Approximate values: calculated results with some random noise added.

The short answer is that the approximate r²SCAN+rVV10 with HSE06 band edges valence band offset Ev(BiTeCl) − Ev(BiTeI) for BiTeI on BiTeCl (remark: this method failed a lab check: barrier for holes) is -0.71 eV.
The valence band offset Ev(Mo0.25W0.75Te2) − Ev(PbO) for PbO on Mo0.25W0.75Te2 (remark: this method failed a lab check: barrier for holes), according to approximate r²SCAN+rVV10 with HSE06 band edges, is about 0.82 eV.
Approximate r²SCAN+rVV10 with HSE06 band edges valence band offset Ev(Sb2Te2Se) − Ev(CdCl2) for CdCl2/Sb2Te2Se bilayer (remark: this method failed a lab check: barrier for holes): about 3.69 eV.
Approximate r²SCAN+rVV10 with HSE06 band edges predicts the valence band offset Ev(MgPSe3) − Ev(BiClTe) for BiClTe on MgPSe3 (remark: this method failed a lab check: barrier for holes) to be about -0.71 eV.
The approximate r²SCAN+rVV10 with HSE06 band edges data give the valence band offset Ev(SnS2) − Ev(LaOCl) for LaOCl on SnS2 (remark: this method failed a lab check: barrier for holes) as about 0.4 eV.
The valence band offset Ev(Sb2Te3) − Ev(BiTeBr) obtained with approximate r²SCAN+rVV10 with HSE06 band edges for BiTeBr/Sb2Te3 bilayer (remark: unreliable, as it has next to no gap; this method failed a lab check: barrier for holes) is about 1.43 eV.
The predicted valence band offset Ev(GaSe) − Ev(WSi2N4) for WSi2N4/GaSe bilayer (remark: this method failed a lab check: barrier for holes), using approximate r²SCAN+rVV10 with HSE06 band edges, is -0.34 eV.
With the approximate r²SCAN+rVV10 with HSE06 band edges functional, the valence band offset Ev(MoSeS) − Ev(PtSeTe) for PtSeTe/MoSeS bilayer (remark: this method failed a lab check: barrier for holes) works out to -1.3 eV.
Next is WSTe on PdSe2 (remark: this method failed a lab check: barrier for holes), where approximate r²SCAN+rVV10 with HSE06 band edges puts the valence band offset Ev(PdSe2) − Ev(WSTe) at -1.0 eV.
Checked the approximate r²SCAN+rVV10 with HSE06 band edges valence band offset Ev(InSe) − Ev(HfSSe) for HfSSe on InSe (remark: this method failed a lab check: barrier for holes) and got about 0.0 eV.
Turning to MoTe2/MoSeTe bilayer (remark: this method failed a lab check: barrier for holes), the approximate r²SCAN+rVV10 with HSE06 band edges valence band offset Ev(MoSeTe) − Ev(MoTe2) amounts to about 0.49 eV.
We report the approximate r²SCAN+rVV10 with HSE06 band edges valence band offset Ev(Sb2Te3) − Ev(HfSSe) for HfSSe/Sb2Te3 bilayer (remark: this method failed a lab check: barrier for holes) as about 0.78 eV.
